Estimates, from a fitted model

ML-estimated Debye temperature [K]:
Pt4Si3B2 300
ZrGe3Ni 370
LuNi4P1.75As0.25 400
LiNi2S2 330
Sr2Li2Al10H2O19 620
AlSiMo 590
Bi2Li 130
Si3Se5 170
Zr3AlClO 360
BaCa2InAs3 240
Fe(PS2)2 280
NaAl2Rh 370
KIn 160
RbMg4Sb3 210
Ho0.7La0.3S2Tl0.4 220
LaNi2Ge0.2P1.8 410
WY 220
Hf4FeCu2Ni3N2 340
TbMgIn (P-62m, No. 189) 290
YbCu2Fe2 270
Ba2Gd2GeO7 360
RuMgAs 340
LaPd2 220
F 160
SmCdCu4 280
MgPd1.25Sb0.94Al0.06 260
Ir2Hf0.77Ti0.23 300
Hf5Ga2.11Sn0.89 270
AlCo2Ir 360
TiNb2Se 350
LuNi4As12 340
In0.88Fe0.12Sb 200